Calculated results with some random noise added

Formula  Symmetry  Case  Theory  Diffusion barrier (along [0 0 1]) [eV]
HfO2  Pca21  diffusing S interstitials [-2], polar orthorhombic  approximate r2SCAN  1.34